Pm-3m CoGa(110)/Ia-3 AgSbF6(100) interface
functional: ML-r²SCAN+rVV10
remark: this method failed a lab check
work of separation: 0.67 J/m²

Ga2SiS5 [P21, No. 4], interstitial Ga (Ga_i), Δμ at the growth limit of lowest defect ΔHf
functional: ML-r²SCAN+rVV10 with HSE06 band edges
remark: further charges may be stable
formation energy with Fermi level in mid gap: 2.03 eV

CoPd [Pm-3m, No. 221]
functional: ML-r2SCAN meta-GGA
predicted band gap: 0.00 eV

EuHf6WO16 [P1, No. 1]
functional: ML-r2SCAN meta-GGA
predicted band gap: 0.09 eV

Ti4Rh5Zn [P4/mmm, No. 123]
functional: ML-r2SCAN meta-GGA
shear modulus: 56 GPa

amorphous Fe71Si13P16 (at.%)
functional: ML-r2SCAN meta-GGA
remark: a learned potential made the glass; the modulus is about 15% above a fully relaxed glass's
Young's modulus: 157 GPa

Co6TeMoAs2O17 [R32, No. 155]
functional: ML-r²SCAN+U+rVV10
predicted band gap: 2.10 eV

amorphous Hf35Ga34Se31 (at.%)
functional: ML-r²SCAN+rVV10
remark: a learned potential made the glass
formation energy: -0.69 eV/atom

CsTcO4 [I41/a, No. 88], H at an interstitial site (H_i)
functional: ML-HSE06 hybrid DFT
remark: further charges may be stable
transition level above valence band (+1/0): 3.32 eV

Ag2Co(GeO3)2 [R-3]
functional: ML-TASK
predicted band gap: 0.88 eV

ordered CaGe0.5Si0.5N2 [I-4, No. 82], vacant N site (Va_N)
functional: ML-r²SCAN with HSE06 band edges
remark: further charges may be stable
transition level above valence band (+1/0): 3.15 eV

NPd3Pt2 [P6/mmm, No. 191], (10-11) surface plane
functional: ML-r2SCAN meta-GGA
surface energy: 1.49 J/m2